Output of a DFT surrogate for materials that may not exist:

crystal, symmetry, theory, absorptive part ε_2 of the interband dielectric function averaged from 800 to 2500 nm
SrNiPd2, "P4/mmm, #123", ML-DFT (r2SCAN), 29
NdFeGe3, I4mm, ML-DFT (r2SCAN), 32